{"compound": "film of Sn(101) on ε-GaSe(0001)", "method": "ML-r2SCAN+rVV10", "remark": "this method failed a lab check", "work of separation [J m⁻²]": 0.31}